# Predictions of a model fitted to DFT for materials that may not exist (not calculations)

* Mg2ZnP2 in P3m1, substitutional Li on the Mg site (LiMg), in the growth that favours it most: ML-r²SCAN with HSE06 band edges (remark: further charges may be stable) defect formation energy at the valence band maximum (q = -1) 1.0 eV
* TbSF in P4/nmm, Si on the Tb site, Δμ at the growth limit of lowest defect ΔH$_{f}$: ML-r²SCAN with HSE06 band edges (remark: further charges may be stable) defect formation energy at the valence band maximum (q = -1) 4.6 eV
* La4Zr3O12 in P1, substitutional Ta on the Zr site (TaZr), in the growth that favours it most: ML-r²SCAN with HSE06 band edges (remark: further charges may be stable) defect formation energy at the valence band maximum (q = -1) 5.7 eV
* Ge8Te7Se in R3m, substitutional Sb on the Te site (SbTe), in the growth that favours it most: ML-r²SCAN+rVV10 with HSE06 band edges (remark: further charges may be stable) defect formation energy at the valence band maximum (q = -1) 0.5 eV